Within ML-r²SCAN, the PdBi₂/BeTe(001) metal-semiconductor junction is found to have an interface energy of 0.60 J/m².